According to ML-r2SCAN meta-GGA, LiCdNbS4 (Imma) has a hole effective mass m_p* of 0.76 m₀. At the ML-r²SCAN+U level, Zr2VO5(OH) (P21/c) shows a hole effective mass m_p* of 9.1 m₀. At the ML-r2SCAN meta-GGA level, K4Sn5O12 (C2/m) shows a hole effective mass m_p* of 6.9 m₀. At the ML-r²SCAN+rVV10 level, C4H8N4 (P21/c) shows a hole effective mass m_p* of 4.2 m₀. At the ML-r2SCAN meta-GGA level, Li3NpO4 (Cmmm) shows a hole effective mass m_p* of 9.7 m₀. At the ML-r2SCAN meta-GGA level, BaMoON2 (C2221) shows a hole effective mass m_p* of 1.54 m₀. According to ML-r2SCAN meta-GGA, Na4Ga3Ge3O12(ScH4) (P-43n) has a hole effective mass m_p* of 20.9 m₀. At the ML-r²SCAN+rVV10 level, C10H17Cl3CuN4O (P-1) shows a hole effective mass m_p* of 15.3 m₀.